Surrogate-model predictions

{"formula": "ZrO2", "sg": "P21/c", "case": "diffusing Na interstitials carrying total charge +1, monoclinic", "xc": "ML-HSE06", "migration enthalpy [eV]": 2.36}
{"formula": "AlAs", "sg": "F-43m", "case": "interstitial O diffusion, zinc-blende, charge -2", "xc": "surrogate r2SCAN", "activation energy for migration [eV]": 2.09}
{"formula": "h-BN", "sg": "P63/mmc", "case": "As substituting for B in the first coordination shell of the F-on-N substitution", "xc": "surrogate HSE06", "binding energy (positive if they attract) (between neutral defects) [eV]": 3.44}
{"formula": "zinc-blende GaP", "sg": "F-43m", "case": "nearest-neighbor pair of a Te atom occupying a P site and C on the P site", "xc": "ML-predicted HSE06", "neutral binding energy [eV]": 2.7}
{"formula": "diamond cubic Si", "sg": "Fd-3m", "case": "Ag on the Si sublattice immediately neighbouring a single Ge atom replacing Si", "xc": "estimated HSE06", "remark": "shallow levels aren't counted", "transition level above valence band (+1/0) [eV]": 0.19}
{"formula": "Ge", "sg": "Fd-3m", "case": "Se on interstitial sites carrying total charge +2, diamond-cubic", "xc": "ML-estimated HSE06", "migration barrier [eV]": 1.42}
{"formula": "BAs", "case": "-4 state of Ca_B bound to a nearest-neighbour B vacancy, zinc-blende", "xc": "ML-estimated r2SCAN", "energy barrier for diffusion (excluding formation) [eV]": 3.77}
{"formula": "zinc-blende GaAs", "case": "complex of Al substituting for Ga and In in place of one Ga atom", "xc": "surrogate HSE06", "binding energy for E_F pinned at the conduction band's bottom [eV]": -0.01}
{"formula": "α-Al2O3", "case": "Ta_Al substitutional defect in the first coordination shell of the F_O substitutional defect", "xc": "surrogate HSE06", "remark": "shallow levels aren't counted", "thermodynamic charge transition level (-1/-2) from the valence band [eV]": 7.06}
{"formula": "InGaZnO4", "sg": "P2/m", "case": "Fe migration by the interstitial mechanism, ordered crystalline, charge 0", "xc": "ML-r2SCAN", "long-range migration barrier [eV]": 0.59}
{"formula": "rhombohedral LaAlO3", "case": "Ag_La-Ca_La pair", "xc": "surrogate HSE06", "complex binding energy for total charge -2 [eV]": 0.02}
{"formula": "hafnon (HfSiO4)", "case": "nearest-neighbor pair of Sr in place of one Si atom and La on the Hf site", "xc": "ML-predicted HSE06", "remark": "shallow levels aren't counted", "(0/-1) level measured from the valence band maximum [eV]": 1.22}
{"formula": "o-HfO2", "sg": "Pca21", "case": "phosphorus at an oxygen site paired with a W_Hf substitution", "xc": "ML-estimated HSE06", "fixed-charge binding energy (q = -4) [eV]": 0.46}
{"formula": "GaN", "case": "+1 state of F atom at an interstitial site, wurtzite", "xc": "ML-predicted r2SCAN", "migration barrier [eV]": 1.78}
{"formula": "rock-salt MgO", "case": "La on the Mg site paired with a Mg vacancy [-1]", "xc": "estimated r2SCAN", "migration barrier [eV]": 3.07}
{"formula": "Si3N4", "sg": "P63/m", "case": "+2 state of interstitial Pt atoms, β-phase", "xc": "ML-predicted r2SCAN", "migration barrier [eV]": 0.68}
{"formula": "α-quartz SiO2", "case": "iodine replacing an oxygen atom beside boron in place of one silicon atom", "xc": "ML-predicted HSE06", "binding energy (positive if they attract) (Fermi level at the valence band's top) [eV]": 3.1}
{"formula": "hexagonal La2O3", "sg": "P-3m1", "case": "Mn substituting for La paired with the Y-on-La substitution at nearest-neighbour distance", "xc": "surrogate HSE06", "remark": "shallow levels aren't counted", "+1/0 level below the conduction band minimum [eV]": 3.69}
{"formula": "4H-SiC", "case": "1NN complex of the F_C substitutional defect with F at a site normally held by C", "xc": "ML-predicted HSE06", "remark": "shallow levels aren't counted", "location of ε(+4/+2) above the valence band edge [eV]": 0.7}
{"formula": "argutite (GeO2)", "case": "N at a site normally held by O and P substituting for Ge side by side", "xc": "estimated HSE06", "binding energy of the pair in charge state +6 [eV]": -0.65}
{"formula": "wurtzite ZnO", "case": "nearest-neighbour configuration of the Hf_Zn substitutional defect and a single Sr atom replacing Zn", "xc": "ML-estimated HSE06", "complex binding energy, Hf_Zn(+2) + Sr_Zn(0) → Hf_Zn–Sr_Zn(+2) [eV]": 0.1}
{"formula": "diamond", "case": "interstitial C next to interstitial Mn", "xc": "ML-estimated HSE06", "binding energy of the complex formed via C_i(-1) + Mn_i(0) → C_i–Mn_i(-1) [eV]": 5.69}
{"formula": "bixbyite In2O3", "case": "Mg on In's site next to S on O's site", "xc": "ML-predicted HSE06", "remark": "shallow levels aren't counted", "ε(+5/+3) above the valence band maximum [eV]": 1.1}
{"formula": "SiGe", "sg": "F-43m", "case": "Zr(i) carrying total charge +2, ordered zinc-blende", "xc": "surrogate r2SCAN", "migration barrier [eV]": 1.91}
{"formula": "orthorhombic YF3", "case": "B on interstitial sites, q = +3", "xc": "surrogate r2SCAN", "migration barrier [eV]": 1.06}
{"formula": "2H-MoS2", "sg": "P63/mmc", "case": "C on Mo's site next to interstitial Ni", "xc": "ML-estimated HSE06", "binding energy (Fermi level at the valence band's top) [eV]": 0.96}
{"formula": "CuAu-I ordered InGaAs2", "sg": "P-4m2", "case": "Cd on In's site next to interstitial Li, an ordered alloy", "xc": "estimated HSE06", "energy released by the reaction Cd_In(-1) + Li_i(+1) → Cd_In–Li_i(0) [eV]": 0.38}
{"formula": "α-SnO", "sg": "P4/nmm", "case": "complex of one Na atom in place of a host Sn atom and the Cu_i defect at nearest-neighbour separation", "xc": "surrogate HSE06", "binding energy of the neutral pair [eV]": 1.1}
{"formula": "calcium difluoride", "sg": "No. 225", "case": "migration of the vanadium interstitial, fluorite-type, 2+ charge state", "xc": "ML-predicted DFT (r2SCAN)", "migration barrier [eV]": 2.25}
{"formula": "Si2N2O", "sg": "Cmc21", "case": "Al on Si's site next to Zr on Si's site", "xc": "ML-estimated HSE06", "remark": "shallow levels aren't counted", "charge transition level (-1/-2) below the conduction band minimum [eV]": 0.26}
{"formula": "wurtzite AlN", "sg": "P63mc", "case": "As at a N site next to a Zn_Al substitution", "xc": "ML-predicted HSE06", "pair binding energy (As_N(+1) + Zn_Al(-1) → As_N–Zn_Al(0)) [eV]": 1.29}